Y2Si4SeO14 [P-1] by ML-r2SCAN shifted to the HSE06 gap -> 589 nm refractive index 1.7
CrZnSbF6 [P2_1/c] by ML-r2SCAN+U shifted to the HSE06 gap -> 589 nm refractive index 1.7
YLaH2I4 [P2_1] by ML-r2SCAN+rVV10 shifted to the HSE06 gap -> 589 nm refractive index 2.3
TiTa3HoRb4O10 [Fm-3m] by ML-r2SCAN shifted to the HSE06 gap -> 589 nm refractive index 2.7